Estimates, from a fitted model

# ML-estimated bandgap [electron volts]; ML-estimated volume per atom [Å³]; ML-estimated Debye temperature θ_D [kelvin]
Ni0.94Cu0.06O 3.28 9.1 568
Sr7B4S13 (C2/c) 3.21 23 280
Cu2SiO4 2.60 10.6 479
CuGa0.15In0.85Se2 1.08 24 227
CsCuSe4 1.27 29 148
Cs2CoSe2 2.14 35 132
WS0.11Se1.89 1.63 20 235
CsLa3O5 4.96 19.1 294
K2Al5H5O11 6.88 10.6 572
CsGePrTe4 1.19 38 132
Ca2MnO3 3.72 12.9 562
LaCuTeO6 2.22 13.4 388
Ba2YAl0.79Ga0.21Te5 1.36 35 179
BaCuS0.92O0.08F 3.23 19.0 295
ZrCoO3 2.91 11.2 516
Zr2ZnFeO6 2.41 11.5 486
Ce2ZrFeO6 1.67 13.1 412
K2TaAgS3Te 2.26 30 152
Ba2Al2O5 5.45 15.4 389
Ag5.6Rb1.4PSe6 1.69 25 146
CaCe2Te3.97O0.03 1.38 33 185
SrSbO2I 3.23 22 203
NaLa0.4Pr0.6S3 2.37 24 260
SiAg2CdS4 2.72 22 230
CaZnO2 4.38 12.4 488
Ba0.06Sr0.94Pd3O4 0.21 12.5 402
Cd0.88Zn0.12Te (F-43m) 1.59 33 165
GeP2S6 2.78 25 204
Cs3Ga3Si7O20 6.64 15.7 400
Li2La2SiO6 6.24 11.9 478
In0.17Al0.9As0.1P0.83 2.12 22 429
BaSnCu2O4 1.91 15.8 300